(100)-oriented YAgSeS surface (Cmm2, #35) / ML-r2SCAN / surface formation energy: 0.61 J/m2